Surrogate-model predictions for possibly hypothetical materials (not first-principles results).

1. tetragonal MgBe3Se4 [I-42m, tetragonal]: ML-HSE06 estimated energy gap 3.69 eV
2. C19H16N2S2 [P-1]: ML-HSE06 estimated energy gap 3.13 eV